# Estimates from a network trained on simulations for real and hypothetical materials (not calculations)

ML-r2SCAN+U run on MnNi2O4 (space group Cmmm) finished: vibrational Helmholtz free energy at 100 K = 70.7 meV per atom
ML-r2SCAN run on Y2CuRh3 (space group I4/mmm) finished: E_coh with spin-orbit coupling = 5.25 eV atom⁻¹
ML-r2SCAN+rVV10 run on Au2In4Te7 (space group C2) finished: cell volume per atom = 33.7 Å³ per atom
ML-r2SCAN run on W3AgPt4Ca2 (space group P-4m2) finished: average interband ε₂ between 800 and 2500 nm = 35.3